Learned estimates of DFT results for known or invented materials (not first-principles results):

We ran ML-DFT (r2SCAN) on GaCuLa2 (Cmcm, No. 63) and found that its formation energy is -0.39 eV/atom.